PbI₂ monolayer contacted by Mg(101̄0) | ML-r2SCAN+rVV10 with HSE06 band edges (remark: this method failed a lab check) | electron barrier: -0.40 eV
GaTe monolayer contacted by W(111) | ML-r2SCAN+rVV10 with HSE06 band edges (remark: this method failed a lab check) | electron barrier: 1.11 eV
phosphorene monolayer contacted by IrO₂(110) | ML-r2SCAN+rVV10 with HSE06 band edges (remark: this method failed a lab check) | electron barrier: 0.30 eV
BiOI monolayer contacted by AuAl₂(111) | ML-r2SCAN+rVV10 with HSE06 band edges (remark: this method failed a lab check) | electron barrier: -0.55 eV
BiOI monolayer contacted by RuO₂(110) | ML-r2SCAN+rVV10 with HSE06 band edges (remark: this method failed a lab check) | electron barrier: 0.28 eV
GaTe monolayer contacted by Ir(100) | ML-r2SCAN+rVV10 with HSE06 band edges (remark: this method failed a lab check) | electron barrier: 0.92 eV
InSe monolayer contacted by Ir(111) | ML-r2SCAN+rVV10 with HSE06 band edges (remark: this method failed a lab check) | electron barrier: 0.55 eV
TiS₃ monolayer contacted by Bi(0001) | ML-r2SCAN+rVV10 with HSE06 band edges (remark: this method failed a lab check) | electron barrier: 0.24 eV
MoSSe monolayer (S side down) contacted by Al(100) | ML-r2SCAN+rVV10 with HSE06 band edges (remark: this method failed a lab check) | electron barrier: 0.39 eV
WSe₂ monolayer contacted by VSe₂ | ML-r2SCAN+rVV10 with HSE06 band edges (remark: this method failed a lab check) | electron barrier: 1.56 eV
InSe monolayer contacted by Ca₂N | ML-r2SCAN+rVV10 with HSE06 band edges (remark: this method failed a lab check) | electron barrier: 0.37 eV
MoSSe monolayer (Se side down) contacted by RhTe₂ | ML-r2SCAN+rVV10 with HSE06 band edges (remark: this method failed a lab check) | electron barrier: 1.19 eV
WSe₂ monolayer contacted by Ag(100) | ML-r2SCAN+rVV10 with HSE06 band edges (remark: this method failed a lab check) | electron barrier: 0.59 eV
HfS₂ monolayer contacted by WSi₂(110) | ML-r2SCAN+rVV10 with HSE06 band edges (remark: this method failed a lab check) | electron barrier: 0.30 eV
MoSSe monolayer (Se side down) contacted by IrTe₂ | ML-r2SCAN+rVV10 with HSE06 band edges (remark: this method failed a lab check) | electron barrier: 1.16 eV
monolayer α-In2Se3 (tetrahedral In down) on Cu(100) | ML-r2SCAN+rVV10 with HSE06 band edges (remark: this method failed a lab check) | electron barrier: 0.21 eV
PdS₂ monolayer contacted by Ir(111) | ML-r2SCAN+rVV10 with HSE06 band edges (remark: this method failed a lab check) | electron barrier: 0.75 eV
SnS₂ monolayer contacted by Pt(111) | ML-r2SCAN+rVV10 with HSE06 band edges (remark: this method failed a lab check) | electron barrier: 0.33 eV
MoSi₂N₄ monolayer contacted by Al(100) | ML-r2SCAN+rVV10 with HSE06 band edges (remark: this method failed a lab check) | electron barrier: 0.65 eV
Sb₂Te₃ monolayer contacted by As(011̄2) | ML-r2SCAN+rVV10 with HSE06 band edges (remark: this method failed a lab check) | electron barrier: -0.04 eV
ZrS₃ monolayer contacted by CuZn(110) | ML-r2SCAN+rVV10 with HSE06 band edges (remark: this method failed a lab check) | electron barrier: 0.09 eV
antimonene monolayer contacted by PtTe | ML-r2SCAN+rVV10 with HSE06 band edges (remark: this method failed a lab check) | electron barrier: 1.11 eV
monolayer SnSe2 on Ta2Se | ML-r2SCAN+rVV10 with HSE06 band edges (remark: this method failed a lab check) | electron barrier: 0.13 eV
GaS monolayer contacted by TaC(100) | ML-r2SCAN+rVV10 with HSE06 band edges (remark: this method failed a lab check) | electron barrier: 0.30 eV